# Estimates from a network trained on simulations for possibly hypothetical materials (not calculations)

When trigonal MgO2H2(0001) covered by L12 HfIr3(100) is calculated with ML-r2SCAN+rVV10 with HSE06 band edges (remark: this method failed a lab check), the n-SBH is 2.5 eV.

When a lithium substitutional on calcium (Li_Ca) in Ca3SnS (space group Pnma) is calculated with ML-HSE (remark: further charges may be stable), the ε(1+/0) − E_v is 0.0 eV.

When the interface between a-TaO2.14N0.24 and Si is calculated with ML-r2SCAN with hybrid band edges (remark: a learned potential made the glass; this method failed a lab check), the ΔE_c (Ta1O2.14N0.24 relative to Si) is 0.5 eV.

When Cs4Li3Sc6AgSb2Te16 (space group C2/c) is calculated with ML-r2SCAN+rVV10, the direction-averaged phonon thermal conductivity of the isotopically pure crystal at 300 K from the Boltzmann transport equation with r2SCAN is 0.6 W/m·K.

We ran ML-r2SCAN with HSE06 band edges on an aluminum substitutional on germanium (Al_Ge) in Ag2BeGeS4 (space group I-4) (remark: further charges may be stable) and found that its ε(0/1-) − E_v is 0.2 eV.

When the (100) surface of Ca2ScS4 (space group Cmmm) is calculated with ML-r²SCAN, the E_surf is 0.4 J m⁻².

We ran ML-r²SCAN on the Al3Si/a-HfO2 interface, with 7 interfacial O atoms per nm² (remark: a learned potential made the glass; this method failed a lab check) and found that its Φ_m,eff is 3.5 eV.

We ran ML-r²SCAN on Ba6HfS8 (space group Fm-3m) and found that its hole effective mass is 1.6 m_0.